{"formula": "Cs2CeScSe4", "sg": "P2/m, #10", "xc": "ML-r2SCAN+rVV10", "hole mass [m_e]": 32.1}
{"formula": "MgZn7Cd2S10", "sg": "Cm, #8", "xc": "ML-HSE06 with spin-orbit coupling where it matters, averaged at 300 K, over all directions", "mean hole mass in HSE06 [mₑ]": 0.99}